| Crystal | Space group | System | Functional | Remark | Result |
|---|---|---|---|---|---|
| Na2Cu2ThTe4 | C2/m, #12 | neutral Vac_{Cu} defect, Cu-rich | ML-r²SCAN | - | formation enthalpy 0.26 eV |
| (11-1) Ni3FeSnO6 surface | C2, #5 | - | ML-r²SCAN | - | surface energy per unit area 1.07 J/m^2 |
| (10-14) HfGe6O12 surface | R-3, #148 | - | ML-r²SCAN | - | surface energy per unit area 0.47 J/m^2 |
| VCu2In2 | P6/mmm, #191 | neutral Va_{V} defect, V-rich | ML-r²SCAN | - | formation enthalpy 1.03 eV |
| aluminium | P63/mmc, #194 | isolated V solute atom | ML-r²SCAN | - | solution enthalpy referenced to the pure solute element -0.62 eV |
| amorphous Ge50Se26As24 | - | - | ML-r2SCAN with HSE06's shift | a learned potential made the glass; this method failed a lab check | estimated band gap energy by the Tauc method 0.55 eV |
| Hf3SnO8 | P4/nbm, #125 | - | ML-HSE | - | estimated band gap 5.20 eV |
| BaSn(NH3)2(OH)6 | P-1, #2 | - | ML-r2SCAN+rVV10 and HSE06 | - | optical permittivity ε_opt 2.58 |
| (111) Sc12Ag3SnTe2S6 surface | P-42m, #111 | - | ML-r²SCAN | - | vacuum work function 3.33 eV |
| (10-1) calcium scandium oxide surface | C2/m, #12 | - | ML-r²SCAN | - | surface energy per unit area 0.92 J/m^2 |
| amorphous Hf71Zn29 oxide | - | - | ML-r2SCAN+rVV10 | a learned potential made the glass | Young's modulus E 135 GPa |
| amorphous As8Ge9Sb13Te70 | - | - | an ML model of a learned potential | - | mass density 5.70 g cm⁻³ |
| carbon | P63/mmc, #194 | isolated Zn solute atom | ML-r2SCAN+rVV10 | - | solution enthalpy referenced to the pure solute element 6.96 eV |
| Mg2MoO5 | Cm | - | ML-r²SCAN | - | low-frequency dielectric constant 10.8 |
| Pt6AgZn | P4/mmm, #123 | - | ML-r²SCAN | - | estimated band gap 0.00 eV |
| (10-14) La2ScCo9 surface | R-3m, #166 | - | ML-r²SCAN | - | surface energy per unit area 1.43 J/m^2 |
| Ta3Ni8Al3Sn2 | Pm-3m | (211) surface | ML-r2SCAN+rVV10 | - | vacuum work function 4.46 eV |
| K3Nb2S11 | P2, #3 | - | ML-r2SCAN+rVV10 | - | modulus of rigidity (G) 8.8 GPa |
| Bi2Ge2O7 | I-42d | - | ML-r²SCAN | - | modulus of rigidity (G) 41.8 GPa |
| AlGaAs2(110) contacted by CaGe | - | - | ML-r2SCAN with HSE06 band edges | this method failed a lab check | Schottky barrier to the conduction band 0.71 eV |
| LaScO3–KTa0.75Sb0.25O3 heterointerface on NdGaO3(001) | - | - | an ML model of a dielectric-dependent hybrid + spin-orbit coupling | this method failed a lab check | valence band lineup (LaScO3 measured from KTa0.75Sb0.25O3) 0.57 eV |
| Ba2CeCd2P4 | P2/m, #10 | - | ML-r²SCAN | - | estimated band gap 0.54 eV |
| Rh5Ga4Bi | P4/mmm, #123 | - | ML-r²SCAN | - | formation energy -0.53 eV/atom |
| La2HfSe5 | Pnma, #62 | - | ML-r²SCAN | without LO-TO splitting | top zone-centre optical mode 220 cm^-1 |